Machine-learning estimates, not calculations

Compound, Functional, Remark, Separation work [J/m²]
orthorhombic Y₄C₅(100) covered by WC-type ZrTe(101̄0), ML-estimated r2SCAN+rVV10, -, 1.2
cubic GaN(111)A covered by hexagonal La(0001), ML-estimated r2SCAN+rVV10, this method failed a lab check: work of separation, 3.04